Machine-learning estimates for known or invented materials.

ML-r2SCAN meta-GGA run on DyCoB₄ [Fmm2] finished: R at the reflectance dip = 39.9 %
ML-r2SCAN meta-GGA run on PtTa₅S₈ [C2/m] finished: R at the reflectance dip = 34.2 %
ML-r2SCAN meta-GGA run on La₃Pt₄Si₄ [Cm] finished: R at the reflectance dip = 36.4 %
ML-r2SCAN meta-GGA run on MgRuPdTi [P4/mmm] finished: R at the reflectance dip = 50.4 %
ML-r2SCAN meta-GGA run on TiV₂Rh [F4̄3m] finished: R at the reflectance dip = 54.7 %
ML-r2SCAN meta-GGA run on BaInGaSb₉ [C2/m] finished: R at the reflectance dip = 54.3 %
ML-r2SCAN meta-GGA run on Y3Ca4In4 [Immm] finished: R at the reflectance dip = 46.2 %
ML-r2SCAN meta-GGA run on Ba₃Ni₄Al₂ [C2/m] finished: R at the reflectance dip = 48.6 %
ML-r2SCAN meta-GGA run on Pr9Zr2Ge3Bi6Ir9 [I4cm] finished: R at the reflectance dip = 43.8 %
ML-r2SCAN meta-GGA run on HfRu₂ [Cmmm] finished: R at the reflectance dip = 52.7 %
ML-r2SCAN meta-GGA run on Mg₆Cu₂AgTe₆ [R3̄] finished: R at the reflectance dip = 26.3 %
ML-r2SCAN meta-GGA run on Sc₂Au₄CoMg [R3̄m] finished: R at the reflectance dip = 46.0 %